Estimated by a model fitted to DFT

Cmcm Pd3Te2(021) on R3m InSe(0001) | estimated r²SCAN+rVV10 (remark: this method failed a lab check: work of separation) | ideal work of separation 0.51 J/m2